A fitted model's guesses (not simulated directly):

glassy S0.47Se0.24Ga0.2As0.09 by ML-r2SCAN+D3 (remark: a learned potential made the glass) => predicted band gap (tail states excluded) 1.55 eV
Lu3ZrN4 [Cmmm] by ML-r2SCAN, quasi-harmonic to first order => average linear CTE at 300 K (r2SCAN) 7.1 ×10⁻⁶ K⁻¹
glassy In0.55Ge0.25Sn0.2Ox by ML-r²SCAN (remark: a learned potential made the glass) => ε(0) 14.0
glassy Nb0.89Ge0.11Ox by ML-r2SCAN+rVV10 (remark: a learned potential made the glass) => Young's modulus 63 GPa